Approximate values from a learned model for possibly hypothetical materials (not first-principles results)

[ML-r2SCAN+U] LiMnRhO4 (10-13) surface (space group P3_121): valence band maximum below the vacuum level = 5.2 eV
[ML-r2SCAN] LaTeI (2 1 1) surface (space group Pmmn): valence band maximum below the vacuum level = 5.7 eV
[ML-r2SCAN+U] ZnPbFe4O8 (1 0 0) surface (space group F-43m): valence band maximum below the vacuum level = 5.2 eV
[ML-r2SCAN] Hg5BeS6 (space group Cm), (010) surface: valence band maximum below the vacuum level = 5.9 eV
[ML-r2SCAN] CaZn2O6 (1 1 0) surface (space group P422): valence band maximum below the vacuum level = 5.0 eV
[ML-r2SCAN+rVV10] BaSeF (0 0 1) surface (space group C2/m): valence band maximum below the vacuum level = 5.2 eV
[ML-r2SCAN] Mg2Ti3Cl10 (2 0 1) surface (space group P4/mbm): valence band maximum below the vacuum level = 4.6 eV
[ML-r2SCAN+rVV10] K3Ag3As2 (10-11) surface (space group R-3m): valence band maximum below the vacuum level = 2.9 eV
[ML-r2SCAN] sodium lutetium tungstate (NaLuW2O8) (space group I-4), (1 0 3) surface plane: valence band maximum below the vacuum level = 7.6 eV
[ML-r2SCAN] Er2SnO5 (space group Imm2), (103) surface (remark: 4f levels left out): valence band maximum below the vacuum level = 6.1 eV
[ML-r2SCAN+rVV10] BaPm2F8 (1 3 1) surface (space group C2/m) (remark: 4f levels left out): valence band maximum below the vacuum level = 8.5 eV
[ML-r2SCAN+rVV10] Sr10As2Se7 (0 1 1) surface (space group Pnnm): valence band maximum below the vacuum level = 3.3 eV